Values estimated by a neural network

At the ML-r2SCAN meta-GGA level, FeRh2Se4 (Cm, No. 8) shows an ω_p of 0.79 eV.
At the ML-r2SCAN+rVV10 level, C5H5CuN3Se5 (Pnma, No. 62) shows a hole effective mass m_p* of 4.7 m₀.
According to ML-r2SCAN meta-GGA, V4Fe3Co (P4/mmm) has a bulk elastic modulus of 143 GPa.
At the ML-r2SCAN meta-GGA level, V3Sc (Pm-3m, No. 221) shows a predicted band-gap energy of 0.00 eV.
According to ML-r2SCAN meta-GGA, Fe15Ga2Ge2Si (Pbcm, No. 57) has a predicted band-gap energy of 0.00 eV.
At the ML-PBEsol+SOC level, Si5NiH2Ir9 (R-3) shows an electron-phonon resistivity at 300 K of 37.3 micro-ohm cm.
At the ML-r2SCAN meta-GGA level, the CaMg2/O-terminated diamond (111) interface shows an interfacial energy per unit area (γ_int) of -5.15 J m⁻².
At the ML-HSE06 hybrid DFT level, KY2NbO6 (C2/m, No. 12) (remark: without LO-TO splitting) shows a highest-frequency Γ mode without LO–TO splitting of 807 cm-1.
At the ML-HSE06 hybrid DFT level, YSc3O6 (R3) shows an optical dielectric constant of 3.94.
At the ML-r2SCAN meta-GGA level, the neutral point defect V_N in Ti2W10N13 (I4/mmm, No. 139) (under nitrogen-rich conditions) shows a defect formation energy of 0.84 eV.
According to ML-RPBE, the (100) surface of Ac6Sb2S9O3 (C2) has a RPBE ΔE_ads(*H) of 0.35 eV.
According to ML-HSE06 on a learned potential's paths, tin diffusion via vacancies in SnSb4Te7 (P-3m1, No. 164) (ion charge: 2, path: the easiest) has a migration energy ΔE_m of 1.64 eV.